Within ML-r2SCAN+rVV10 with HSE06 band edges, a film of tetragonal NbP(001) on orthorhombic LaYO3(001) (remark: this method failed a lab check) is found to have a hole barrier of 4.10 eV.